ML-r2SCAN+rVV10 gives bilayer ZnPSe3 (remark: this method failed a lab check) a work of separation W_sep of 0.26 J/m^2.